Surrogate-model predictions

YOF(0001) on a Ba2ZnAs2(010) substrate by estimated r2SCAN+rVV10 => ideal work of separation 0.4 J/m²
Mg-terminated KMgF3(001) covered by Sb(0001) by estimated r2SCAN+rVV10 (remark: this method failed a lab check: a work of adhesion's change between two substrates) => ideal work of separation 0.2 J/m²
P6/mmm YSi2(10-11) on Fm-3m BaO(100) by estimated r2SCAN+rVV10 (remark: this method failed a lab check: work of separation) => ideal work of separation 0.9 J/m²
PrMg2(111) on a Pt(111) substrate by estimated r2SCAN+rVV10 => ideal work of separation 4.3 J/m²
Immm Nb3B4(101) on Pm-3m NiAl(110) by estimated r2SCAN+rVV10 => ideal work of separation 3.5 J/m²
SrMg(110) on an YbIn(110) substrate by estimated r2SCAN+rVV10 => ideal work of separation 1.3 J/m²
La2SiO5(10-1) on a RbLuO2(10-14) substrate by estimated r2SCAN+rVV10 => ideal work of separation 0.9 J/m²
Pt2Si(100) on a Mo2B(001) substrate by estimated r2SCAN+rVV10 => ideal work of separation 4.4 J/m²
Mo-terminated Mo3Si(001) covered by Cu(001) by estimated r2SCAN+rVV10 (remark: this method has passed no lab check, and failed one on pairs that react) => ideal work of separation 3.7 J/m²
CoAl(110) on a BaSrTi2O6(100) [perovskite (110)] substrate by estimated r2SCAN+rVV10 (remark: this method failed a lab check: work of separation) => ideal work of separation 1.4 J/m²
Co2B(101) on a V3Ge(110) substrate by estimated r2SCAN+rVV10 => ideal work of separation 5.7 J/m²
Fm-3m ZrC(100) on F-43m InSb(100) by estimated r2SCAN+rVV10 (remark: this method failed a lab check: work of separation) => ideal work of separation 1 J/m²
Pa-3 MgTe2(100) on Fm-3m CaO(100) by estimated r2SCAN+rVV10 => ideal work of separation 0.4 J/m²
Ru(0001) on LiNbO3(11−20) (lithium niobate structure) by estimated r2SCAN+rVV10 (remark: this method failed a lab check: a work of adhesion's change between two substrates) => ideal work of separation 1.5 J/m²
Fm-3m CoSi2(111) on Fm-3m NaCl(100) by estimated r2SCAN+rVV10 (remark: this method failed a lab check: work of separation) => ideal work of separation 0.3 J/m²
AlNbO4(110) on a rhombohedral LaAlO3(10-14) substrate by estimated r2SCAN+rVV10 => ideal work of separation 1.9 J/m²
P21/c MoO2(10-1) on Fm-3m Ag(110) by estimated r2SCAN+rVV10 => ideal work of separation 0.9 J/m²
SrCO3(101) on a MgS(100) substrate by estimated r2SCAN+rVV10 => ideal work of separation 0.5 J/m²
LiPb(11-20) on a Cs(110) substrate by estimated r2SCAN+rVV10 => ideal work of separation 0.5 J/m²
LaCrO3(100) on a SrMnO3(110) substrate by estimated r2SCAN+rVV10 => ideal work of separation 3 J/m²
P42/mnm IrO2(110) on P-6m2 MoC(10-10) by estimated r2SCAN+rVV10 => ideal work of separation 2.7 J/m²
Pnma Ni3B(010) on Im-3m Na(100) by estimated r2SCAN+rVV10 => ideal work of separation 1.7 J/m²
Pt2Si(101) on a Zr2Ni(101) substrate by estimated r2SCAN+rVV10 => ideal work of separation 3.7 J/m²
Ti3InN(100) on an Al(111) substrate by estimated r2SCAN+rVV10 => ideal work of separation 2.7 J/m²